Surrogate-model predictions

crystal; symmetry; case; functional; result
rutile GeO2; -; In atom at an interstitial site in charge state +3; ML-predicted r2SCAN; kinetic barrier to long-range diffusion 0.64 eV
SiC; -; mobile interstitial As, q = -1, 3C; ML-r2SCAN; kinetic barrier to long-range diffusion 1.77 eV
tetragonal ZrO2; -; interstitial Ti atom with charge +4; ML-r2SCAN; diffusion barrier 2.61 eV
SnO2; P42/mnm; vacancy-mediated Lu diffusion, rutile, on Sn's site, paired with a vacancy of Sn, charge -5; estimated r2SCAN; activation energy for migration 2.86 eV